Machine-learning estimates, not calculations

| Compound | Theory | Remark | Separation work [J/m2] |
|---|---|---|---|
| monoclinic BiVO4(11-1) covered by hexagonal AlN(10-10) | ML-predicted r²SCAN+rVV10 | - | 1.39 |
| hexagonal Al5C3N(0001) covered by orthorhombic KAs(010) | ML-predicted r²SCAN+rVV10 | - | 0.32 |
| hexagonal Sr(10-11) covered by cubic Pd(110) | ML-predicted r²SCAN+rVV10 | - | 3.17 |
| I4/mcm CuAl2(211) on R-3m RbYS2(10-14) | ML-predicted r²SCAN+rVV10 | this method failed a lab check: work of separation | 0.82 |
| hexagonal CrSi2(10-10) covered by orthorhombic Ba2ZnAs2(010) | ML-predicted r²SCAN+rVV10 | - | 1.3 |
| tetragonal MoO2(100) covered by cubic Co(110) | ML-predicted r²SCAN+rVV10 | - | 1.85 |
| tetragonal MgF2(100) covered by hexagonal PtSb(10-11) | ML-predicted r²SCAN+rVV10 | this method failed a lab check: work of separation | 0.36 |
| cubic PdGa(110) covered by cubic LaCd(110) | ML-predicted r²SCAN+rVV10 | - | 2.7 |
| tetragonal InGaAs2(100) [zincblende (110)] covered by orthorhombic SiSe2(010) | ML-predicted r²SCAN+rVV10 | - | 0.21 |
| Fm-3m Ni(111) on Pnma Cr3C2(001) | ML-predicted r²SCAN+rVV10 | - | 4.62 |
| tetragonal AgAlS2(110) covered by tetragonal Hf3Si2(111) | ML-predicted r²SCAN+rVV10 | this method failed a lab check: work of separation | 2.25 |
| tetragonal IrO2(100) covered by cubic V3Si(100) | ML-predicted r²SCAN+rVV10 | - | 5.5 |